Estimates, from a fitted model

# ML-estimated E_g [electron volts]; ML-estimated θ_D [K]; ML-estimated temperature of fusion [K]
Zr0.98Sn0.02O2: 5.40 580 2754
Ga1.97Al0.03O3: 4.99 560 1950
ZnAgPSe4 (space group Pna21): 2.10 210 936
InCuTe0.8S1.2: 1.18 230 1138
PrSc0.97Cr0.03O3: 4.74 520 2550
Co0.995La0.005O: 2.91 490 1884
Eu2SeMo6H36O42: 3.64 320 622
GeRu2Se4: 0.57 240 1245